Compound, Space group, System, Method, Remark, Result
MgTa on amorphous SiO2, -, -, ML-DFT (r2SCAN), a learned potential made the glass, unrelaxed work of separation 1.28 J/m²
Bi2Na3Sn, "Pmma, orthorhombic", "V_Sn migration, path: the easiest", ML-r²SCAN+rVV10 on a learned potential's paths, -, migration barrier 0.67 eV
MgY on GaP(001), -, -, ML-r²SCAN with HSE06 band edges, this method failed a lab check, electron barrier 0.87 eV
ordered RbBa0.5Ca0.5As, "P-4m2, tetragonal", -, ML-r²SCAN+rVV10, -, hole mass 2.28 m_e